Estimates, from a fitted model

InP0.3N0.7 -> ML-estimated band gap energy: 0.68 eV
Q: What is the ML-estimated band gap of Si0.31OPb0.69?
A: 2.5 electronvolts.
ML-estimated hardness H [PdAs] = 4.94 GPa
The ML-estimated static dielectric constant of Sn1.03Te0.99S0.01, for what it's worth, is 179.
Caption: Sr3P3BrO10 unit cell. ML-estimated fundamental gap: 6.73 eV.
Inset: SrBrI; ML-estimated ε_0 = 8.8.
LiCB6 has an ML-estimated band-gap energy of approximately 2.43 electron volts.
RbCoS2O8: ML-estimated Debye θ = 445 K
Datasheet — Lu0.9Nd0.1Ba2Cu4O8
ML-estimated formation enthalpy ........ -1.84 eV/atom
For comparison, GdCu0.5Pd1.5In has an ML-estimated Knoop hardness of 3.13 gigapascals.
Slide 4: CsMn0.05Cu0.95F3 (Pm-3m, no. 221) at a glance
ML-estimated band gap: 3.20 electron volts
-- ML-estimated highest phonon frequency of CsTbW2O8 is 890 cm⁻¹
OK so Li0.34Zn0.2Si1.8Ga0.66N3 [Cmc21, no. 36] has an ML-estimated band gap of 4.81 eV.
Students should remember that KGaS2 has an ML-estimated bandgap of 3.56 eV.
HfSi2Ru2 -> ML-estimated volume per atom: 15.2 Å³
KAg3O2 possesses an ML-estimated melting temperature of 970 K.